These calculated values have been blurred a little, so none is exact

approximate DFT-HSE06 gives the Ta(Hf)–C(O) center in polar orthorhombic hafnium(IV) oxide [Pca2₁, orthorhombic] (remark: some electrons of C_O–Ta_Hf(-5) may be the host's own; C_O–Ta_Hf(-5) may not be converged) a transition level below conduction band (-3/-5) of -0.24 eV. approximate DFT-HSE06 predicts that W on In's site next to a vacancy of In in InGaZnO4 [P2/m] (an ordered alloy) has a transition level below conduction band (+1/0) of 2.09 eV.